# Approximate values from a learned model (not simulated directly)

With ML-r2SCAN+rVV10, we obtain for Be2VP2H12CCl6 in P-1 (temperature: 300) a mean lattice thermal conductivity with one isotope of each element at 300 K by the Boltzmann equation in r2SCAN of 1.3 W/(m K).
With ML-r2SCAN, we obtain for rhombohedral FrPd₂O₃ in R3̄m (temperature: 300) a mean lattice thermal conductivity with one isotope of each element at 300 K by the Boltzmann equation in r2SCAN of 6 W/(m K).
Calculations on rhombohedral ZnAlAsTe in R3m (temperature: 300) with ML-r2SCAN yield a mean lattice thermal conductivity with one isotope of each element at 300 K by the Boltzmann equation in r2SCAN of 24 W/(m K).
With ML-r2SCAN, we obtain for monoclinic Sr₄NiTe₇F₄ in P2₁ (T = 300 K) an isotopically pure lattice thermal conductivity of 0.7 W/(m K).
Calculations on orthorhombic ZnInAsS in Pmn2₁ (temperature: 300) with ML-r2SCAN+rVV10 yield a mean lattice thermal conductivity with one isotope of each element at 300 K by the Boltzmann equation in r2SCAN of 13 W/(m K).
With ML-r2SCAN+rVV10, we obtain for LaMg2ZnP3 in P63/mmc (temperature: 300) a mean lattice thermal conductivity with one isotope of each element at 300 K by the Boltzmann equation in r2SCAN of 7 W/(m K).
Calculations on cubic Rb₂GeCl₆ in Fm3̄m (T = 300 K) with ML-r2SCAN+rVV10 yield an isotopically pure lattice thermal conductivity of 0.9 W/(m K).
Calculations on monoclinic Na₁₂Ni₃RhS₅O₂₆ in C2 (temperature: 300) with ML-r2SCAN yield a mean lattice thermal conductivity with one isotope of each element at 300 K by the Boltzmann equation in r2SCAN of 1.1 W/(m K).
With ML-r2SCAN+rVV10, we obtain for monoclinic NdSi₃TeBr₇ in P2₁/c (T = 300 K) an isotopically pure lattice thermal conductivity of 0.5 W/(m K).
With ML-r2SCAN+rVV10, we obtain for monoclinic Na₅SnP₃ in P2₁/c (temperature: 300) a mean lattice thermal conductivity with one isotope of each element at 300 K by the Boltzmann equation in r2SCAN of 0.9 W/(m K).
With ML-r2SCAN, we obtain for orthorhombic TlSbO₂ in Ima2 a mean lattice thermal conductivity with one isotope of each element at 300 K by the Boltzmann equation in r2SCAN of 1.1 W/(m K).
Calculations on Sr2GeSe4 in Pnma with ML-r2SCAN yield a mean lattice thermal conductivity with one isotope of each element at 300 K by the Boltzmann equation in r2SCAN of 1.3 W/(m K).